## MgGa2TeS3 (P1)
ML-r²SCAN shifted to the HSE06 gap results
birefringence at 589 nm: 0.067